Properties predicted by machine learning for materials that may not exist (not first-principles results)

Q: What does ML-r2SCAN give for Ca3 Co1 Gd3 Mg6 Ta2 (P2₁/m)?
A: The plasma energy is 1.99 eV.

Q: What does ML-r²SCAN, quasi-harmonic to first order give for Al1 Pd6 Zn5 (P3̄m1)?
A: The average linear CTE at room temperature (r2SCAN) is 15.2 ×10⁻⁶ K⁻¹.

Q: What does ML-r2SCAN give for Cu2 Sb3 Te5 Zr5 (P2/m)?
A: The plasma energy is 2.56 eV.

Q: What does ML-r²SCAN+rVV10 give for Ga4 K1 Na3 Te8 (P422)?
A: The effective mass of electrons is 0.28 m_0.

Task: estimate the ML-r2SCAN result for lithium magnesium borate (P1̄).
Answer: m_h 4.8 m_0

Task: estimate the ML-HSE06 result for the point defect Oᵢ in B4 Ge1 O7 (Pmn2₁) (remark: further charges may be stable).
Answer: transition level ε(+/0) measured from the VBM 0.37 eV

Task: estimate the ML-r²SCAN and r²SCAN+rVV10 result for Ge1 P1 S1 Y1 (P3m1).
Answer: static dielectric constant ε_0 15.5

Task: estimate the ML-r²SCAN+U and HSE06 result for Rb3SnCl6 (P21/c).
Answer: static dielectric constant ε_0 7.2

Q: What does ML-RPBE give for a (100)-oriented Al1 Ni6 Sb1 surface (P4/mmm)?
A: The ΔE_S (RPBE) is -2.12 eV.

Q: What does an ML model of an optimally tuned hybrid with spin-orbit coupling give for Ga8 Li7 Na1 Te16 (P3₁)?
A: The estimated band gap is 2.48 eV.

Task: estimate the ML model of a learned potential result for non-crystalline Si-Ti-Mg-O-N (cation ratio Si:Ti:Mg = 86:10:4, N/(N+O) = 0.13).
Answer: dens. 2.42 g/cm^3

Q: What does ML-r2SCAN give for Al1 Au1 La1 Rh1 (R3m)?
A: The shear elastic modulus is 30.8 GPa.

Q: What does ML-r2SCAN give for the BaGe–GaN (0001) interface?
A: The interface energy per unit area is 1.35 J m⁻².

Q: What does ML-r²SCAN+rVV10 with HSE06 band edges give for P63mc BeO(10-10) on I-42d AgAlTe2(110)?
A: The valence band offset ΔE_v (positive if lower in AgAlTe₂) is -3.74 eV.

Task: estimate the ML-r2SCAN result for amorphous Si55Ta32Y13 oxynitride with 20% N (remark: a learned potential made the glass).
Answer: formation energy E_f -2.60 eV atom⁻¹

Q: What does ML-HSE06 give for Li on Mg's site in MgCdTeSe (R3m) (remark: further charges may be stable)?
A: The transition level ε(0/-) measured from the VBM is 0.07 eV.

Task: estimate the ML-r²SCAN+rVV10 with HSE06 band edges result for the MgS (100) (Fm3̄m)/SrN₆ (001) (Fddd) heterojunction.
Answer: valence band offset ΔE_v (positive if lower in SrN₆) 1.64 eV

Q: What does ML-r²SCAN+U give for BaLaCuRuO6 (I-4)?
A: The E_form is -2.21 eV atom⁻¹.

Task: estimate the ML-r2SCAN result for amorphous Fe72Co14B7Ta7 (remark: a learned potential made the glass; the modulus is about 15% above a fully relaxed glass's).
Answer: Young modulus 155 GPa

Task: estimate the ML-r2SCAN result for a (101)-oriented As4 Ba3 Zn2 surface (C2/m).
Answer: surface energy γ 0.55 J m⁻²

Q: What does ML-r²SCAN with HSE06 band edges give for the point defect N_Se in O1 Se2 Y2 (P1̄) (optimal growth conditions for forming the defect) (remark: further charges may be stable)?
A: The defect formation enthalpy with the Fermi energy at midgap is 1.89 eV.

Task: estimate the ML model of a dielectric-dependent hybrid with spin–orbit coupling result for the β-AlIn₀.₅Ga₀.₅O₃/β-Al₁.₅Ga₀.₅O₃ interface, strained to β-Al₀.₅Ga₁.₅O₃ (001) (remark: this method failed a lab check).
Answer: valence band offset ΔE_v (positive if lower in β-Al₁.₅Ga₀.₅O₃) 0.44 eV

Task: estimate the ML-r2SCAN result for the Hf₂Pd–β-Ga₂O₃ (001) interface.
Answer: interface energy per unit area -3.27 J m⁻²

Task: estimate the ML-r2SCAN result for the point defect V_Sr⁰ in Cu1 O2 Sr1 (Pnma) (at the Sr-rich extreme).
Answer: formation energy E_f 7.69 eV

Q: What does ML-r2SCAN give for a (202̄5)-oriented Hf1 Os1 Pd1 Sb2 Zr1 surface (R3m)?
A: The surface energy γ is 1.80 J m⁻².

Task: estimate the ML-r²SCAN+rVV10 result for non-crystalline Al-Hf-Si-O-N (cation ratio Al:Hf:Si = 64:25:11, N/(N+O) = 0.3) (remark: a learned potential made the glass).
Answer: dens. 5.13 g/cm^3

Task: estimate the ML-r2SCAN result for amorphous Al72Sc28 oxide (remark: a learned potential made the glass).
Answer: static k value 11.4

Q: What does ML-r2SCAN give for the (10-14) surface of TaSiO (R-3m)?
A: The work function is 4.43 eV.

Task: estimate the ML-r²SCAN+rVV10 with HSE06 band edges result for CuPd (110) deposited on YF₃ (010) (β-YF3 type).
Answer: n-type SBH 4.15 eV

Task: estimate the ML-r²SCAN with HSE06 band edges result for the point defect F_O in silver metagermanate (P2₁2₁2₁) (remark: further charges may be stable).
Answer: transition level ε(+/0) measured from the VBM 1.24 eV

Task: estimate the ML-r²SCAN+rVV10 with HSE06 band edges result for P-4m2 AlInAs2(001) [zincblende (100)] on R3m MoS2(0001), fit 2.
Answer: valence band offset ΔE_v (positive if lower in MoS₂) 0.81 eV

Task: estimate the ML-r2SCAN result for Ag2 Ba1 Mg10 (Fmmm).
Answer: bulk resistivity at room temperature 21.0 micro-ohm cm